## orthorhombic Na16Ag8AsP7 [Cmcm], T/K = 300
ML-r²SCAN+rVV10 results
heat-capacity-weighted anharmonic phonon linewidth as a percentage of frequency: 4.62